# Learned estimates of DFT results (not first-principles results)

formula, method, remark, electron barrier height [eV]
HfAl₃ on GaAs (110), ML-r2SCAN with HSE06 band edges, this method failed a lab check, 0.52